monoclinic Ge6SiO8 (C2), (30-1) facet
functional: ML-RPBE
RPBE-calculated adsorption energy E_ads for OH: 0.20 eV

monoclinic Sr2V3Sb2Te4O19 (C2/c)
functional: ML-r²SCAN
ε_∞: 4.40

amorphous Al-B-Zr-O-N (cation ratio Al:B:Zr = 73:23:4, N/(N+O) = 0.73)
functional: ML-r²SCAN with HSE06's shift
remark: a learned potential made the glass; this method failed a lab check
predicted Tauc gap: 4.00 eV

amorphous indium tin aluminum oxide (Sn/(In+Sn+Al) = 0.1, Al/(In+Sn+Al) = 0.07)
functional: ML-r²SCAN+rVV10
remark: a learned potential made the glass
material density: 6.67 g cm⁻³

La2GaAsO6 (P21/m)
functional: ML-r²SCAN+U
B_0: 135 GPa

cubic GaN (110)/tetragonal GeO2 (100) junction
functional: ML-r²SCAN+rVV10 with HSE06 band edges
valence band discontinuity ΔE_v (positive if higher in the film): 1.74 eV

trigonal KLuMg6Se4S4 (P-3m1), neutral K vacancy, potassium chemical potential at its upper limit
functional: ML-r²SCAN+rVV10
E_f: 3.15 eV

Sc3Au/ZrO2 interface
functional: ML-r²SCAN
remark: a learned potential made the glass; this method failed a lab check
effective work function (EWF): 3.59 eV

amorphous Ca-P-O-N (cation ratio Ca:P = 52:48, N/(N+O) = 0.44)
functional: ML-r²SCAN with HSE06's shift
remark: a learned potential made the glass; this method failed a lab check
predicted Tauc gap: 5.07 eV

amorphous magnesium yttrium tantalum oxide (Y/(Mg+Y+Ta) = 0.12, Ta/(Mg+Y+Ta) = 0.07)
functional: ML-r²SCAN
remark: a learned potential made the glass
formation energy per atom: -2.90 eV atom⁻¹

monoclinic Rb3MgZrNb3U4O24 (P2)
functional: ML-r²SCAN
predicted band gap: 2.16 eV

amorphous Sb79Mg11Ti10 oxide
functional: an ML model of a learned potential
mass density ρ_m: 4.33 g cm⁻³